Estimates for ideal, clean interfaces

Ni(111) on Al-ended Ti2AlC(0001) (211 MAX structure) by surrogate r2SCAN+rVV10 (remark: this method has passed no lab check, and failed one on pairs that react) → interfacial cleavage energy 4.46 J/m²
film of cubic BaSnO₃(110) on tetragonal ZnSnP₂(110) by surrogate r2SCAN+rVV10 → work of separation (WoS) 1.38 J/m²
F-43m LiZnN(110) on P2/c InTaO4(010) by surrogate r2SCAN+rVV10 → work of separation (WoS) 1.44 J/m²
I4/mmm Sr2ZnN2(001) on Fm-3m CaF2(111) by surrogate r2SCAN+rVV10 → work of separation (WoS) 0.46 J/m²
Pnma PtGe(011) on Fm-3m BaS(100) by surrogate r2SCAN+rVV10 (remark: this method failed a lab check: work of separation) → work of separation (WoS) 0.68 J/m²
Fm-3m Th(111) on Fd-3m Pd13Te3(111) by surrogate r2SCAN+rVV10 → work of separation (WoS) 4.15 J/m²
Fm-3m LaMg3(100) on P21212 Pd7Se4(100) by surrogate r2SCAN+rVV10 → work of separation (WoS) 3.36 J/m²